Estimates for ideal, clean interfaces

film of Zr2Se (100) on ZrMo2 (110) by ML-estimated r2SCAN+rVV10 -> work of separation 2.8 J/m²
film of NbC (100) on NbTe4 (100) by ML-estimated r2SCAN+rVV10 -> work of separation 0.7 J/m²
film of Li (110) on Ca4Bi2O (001) by ML-estimated r2SCAN+rVV10 (remark: this method failed a lab check: work of separation) -> work of separation 0.7 J/m²
film of tetragonal PbTiO3 (100) on DyCl3 (001) by ML-estimated r2SCAN+rVV10 -> work of separation 0.3 J/m²
film of Zr3O (10-11) on Cu2WS4 (001) by ML-estimated r2SCAN+rVV10 (remark: this method failed a lab check: work of separation) -> work of separation 1.8 J/m²
film of MoC (10-10) on Sb2Se3 (100) by ML-estimated r2SCAN+rVV10 (remark: this method failed a lab check: work of separation) -> work of separation 1 J/m²
film of CrSBr (001) on Cs2SnCl6 (110) by ML-estimated r2SCAN+rVV10 -> work of separation 0.1 J/m²
interface between Sb (0001) and TiB (210) by ML-estimated r2SCAN+rVV10 (remark: this method has passed no lab check, and failed one on pairs that react) -> work of separation 1.9 J/m²
film of Pm (0001) on Cr5B3 (001) by ML-estimated r2SCAN+rVV10 -> work of separation 3.7 J/m²
Pm-3m ZrIr3(110) on P4/mmm NbIr(100) by ML-estimated r2SCAN+rVV10 -> work of separation 7.3 J/m²
film of LiO (10-10) on CsCuO (010) by ML-estimated r2SCAN+rVV10 -> work of separation 0.6 J/m²
film of Ni3S2 (10-11) on Ir3Ge7 (100) by ML-estimated r2SCAN+rVV10 -> work of separation 1.5 J/m²